Estimates, from a fitted model

# ML-estimated highest optical phonon frequency [wavenumbers]
Sr4WF12 566
MnTl2I6 169
Hf3Si3Sb2Te17Sn2 373
Na2Mn3CoO8 661
K7FeHS5 697
TiFeBi0.95Sm0.05PbO6 (P4mm, No. 99) 707
Sr2Zr6BBr17 433
C24H11.6O0.4 3220
KCs2InF6 484
KCl0.9Br0.1 162
AgTe2I 161
antimony phosphide (C2/m, No. 12) 326
Ca2La4Br7N3 479
As2MgZr 279
ScAsS4 452
SiNCl 1026
KAlTe3S8 476
Cd2Si 208
Ca2NaClO6 980
BaAlGeF 347
Sb2Ni(SeS3)4 447
Pr3NiC 390
TaTlGe3S9 (P-6c2, No. 188) 480
BLi6O15W3Yb 1189